Machine-learning estimates, not calculations

Calculations on Ge at a Ga site next to Si replacing a N atom in wurtzite GaN with ML-estimated HSE06 (remark: shallow levels aren't counted) yield a ε(+2/+1) − E_V of 0.57 eV. With ML-HSE06, we obtain for a single As atom replacing C paired with one Cr atom in an interstitial position at nearest-neighbour distance in diamond (C) a binding energy of the pair in charge state +2 of -0.63 eV. With ML-predicted HSE06 hybrid DFT, we obtain for interstitial vanadium diffusion in Si2N2O in Cmc2_1 (orthorhombic, q=+1) a migration barrier of 0.5 eV. With ML-predicted HSE06, we obtain for the Ga_O substitutional defect as a nearest neighbour of Zr occupying one Sn site in cassiterite (SnO2) a reaction energy gain for Ga_O(-1) + Zr_Sn(0) → Ga_O–Zr_Sn(-1) of 0.07 eV. Calculations on the Ge_Be substitutional defect adjacent to a single Be interstitial in wurtzite BeO in P63mc with ML-estimated HSE06 yield a binding energy (positive if they attract) (Ge_Be(+2) + Be_i(+2) → Ge_Be–Be_i(+4)) of -2.96 eV. Calculations on C_N bound to a nearest-neighbour N vacancy, q = -2 in β-Si3N4 with ML-predicted HSE06 yield a diffusion barrier of 4.59 eV. With ML-HSE06, we obtain for C substituting for O next to Cu in place of one Si atom in α-quartz SiO2 a binding energy, neutral complex from neutral partners of 5.99 eV. Calculations on one Na atom in an interstitial position and an extra Cr atom between lattice sites side by side in monoclinic ZrO2 with ML-HSE06 yield a binding energy (positive if they attract) (Cr_i(+2) + Na_i(+1) → Cr_i–Na_i(+3)) of -0.15 eV.